Surrogate-model predictions

When AgBr (100) [Fm-3m] on top of InGaAs2 (001) [P-4m2] [zincblende (100)] is calculated with ML-estimated r²SCAN+rVV10, the separation work is 0.94 J/m².
We ran ML-estimated r²SCAN+rVV10 on PtSi (101) [Pnma] on top of Hf5Ge3 (10-10) [P63/mcm] and found that its separation work is 3.89 J/m².
When La(001) on TiN(001) (rock salt structure) is calculated with ML-estimated r²SCAN+rVV10 (remark: this method has passed no lab check, and failed one on pairs that react), the ideal work of separation (W_sep) is 1.56 J/m².
When ErMg (100) [Pm-3m] on top of Ca2Ga2O5 (110) [Ima2] is calculated with ML-estimated r²SCAN+rVV10 (remark: this method failed a lab check: work of separation), the separation work is 2.38 J/m².
We ran ML-estimated r²SCAN+rVV10 on Bi (01-15) [R-3m] on top of PtIn2 (111) [Fm-3m] and found that its separation work is 1.02 J/m².
When Cmcm ZrGe2(021) on I4mm Pb2ZrTiO6(100) [perovskite (110)] is calculated with ML-estimated r²SCAN+rVV10 (remark: this method failed a lab check: work of separation), the separation work is 1.06 J/m².
When Ta2GaC (0001) [P63/mmc] on top of MoN (11-20) [P63mc] is calculated with ML-estimated r²SCAN+rVV10, the separation work is 4.56 J/m².
We ran ML-estimated r²SCAN+rVV10 on Fm-3m ThGe(100) on Pm-3m AuZn(110) and found that its separation work is 1.93 J/m².